# Values estimated by a neural network for possibly hypothetical materials

formula & space group & method & density of states at the Fermi level [per eV per atom] \\
\hline
Sr$_{3}$CuN$_{3}$ & #12 & ML-DFT-r2SCAN & 0.181 \\
SrMgAl & #12 & ML-DFT-r2SCAN & 0.596 \\
BaLaNi$_{2}$Ge$_{4}$ & #38 & ML-DFT-r2SCAN & 0.465 \\
Y16Rh15Sn & Fm-3m & ML-DFT-r2SCAN & 0.460 \\
CoNi$_{5}$Zn$_{4}$ & #123 & ML-DFT-r2SCAN & 0.436 \\
Ba$_{2}$MgFe & #38 & ML-DFT-r2SCAN & 0.67 \\
Pr$_{12}$Ni$_{6}$Mn & #204 & ML-DFT-r2SCAN & 0.91 \\
FeIrH & #11 & ML-DFT-r2SCAN & 0.424 \\